Surrogate-model predictions

At the ML-HSE06 level, a complex of a beryllium interstitial and a tungsten atom occupying a hafnium lattice site in baddeleyite-type HfO2 (remark: shallow levels aren't counted) shows a (-1/0) charge transition level above the VBM of 4.61 eV.
At the estimated HSE06 level, Ba on Ga's site next to Ti on Ga's site in wurtzite GaN (space group P63mc) (remark: shallow levels aren't counted) shows a (0/+1) charge transition level above the VBM of 0.65 eV.
According to ML-HSE06, C on N's site next to Sn on Al's site in wurtzite AlN (space group P63mc) (remark: shallow levels aren't counted) has a (+1/+4) charge transition level above the VBM of 0.05 eV.
At the surrogate HSE06 level, Cu on Al's site next to interstitial H in θ-Al2O3 (space group C2/m) (remark: shallow levels aren't counted) shows a (-1/0) charge transition level above the VBM of 2.81 eV.
At the estimated HSE06 level, a complex of a titanium atom occupying a gallium lattice site and a molybdenum atom occupying a gallium lattice site in β-Ga2O3 (remark: shallow levels aren't counted) shows a (+3/+4) charge transition level above the VBM of 1.04 eV.
According to ML-HSE06, a complex of a chromium interstitial and a magnesium atom occupying a zirconium lattice site in baddeleyite (ZrO2) (remark: shallow levels aren't counted) has a (-1/0) charge transition level above the VBM of 3.29 eV.
At the estimated HSE06 level, Ti on Si's site next to interstitial N in beta-Si3N4 (space group P63/m) (remark: shallow levels aren't counted) shows a (-1/0) charge transition level above the VBM of 2.21 eV.
At the ML-predicted HSE06 level, a complex of a sulfur atom occupying a silicon lattice site and a nitrogen atom occupying a carbon lattice site in 3C-SiC (remark: shallow levels aren't counted) shows a (+1/+2) charge transition level above the VBM of 0.65 eV.
At the ML-HSE06 level, a complex of an yttrium atom occupying a gallium lattice site and a sulfur atom occupying an oxygen lattice site in InGaZnO4 (space group P2/m) (alloy with ordered site occupancy) (remark: shallow levels aren't counted) shows a (+4/+5) charge transition level above the VBM of 0.07 eV.
According to surrogate HSE06, a complex of the boron vacancy and a lithium atom occupying a boron lattice site in c-BN (remark: shallow levels aren't counted) has a (-2/-1) charge transition level above the VBM of 2.4 eV.
According to surrogate HSE06, Sb on Zr's site next to interstitial F in HfZrO4 (space group Pc) (an ordered alloy) (remark: shallow levels aren't counted) has a (-2/0) charge transition level above the VBM of 3.94 eV.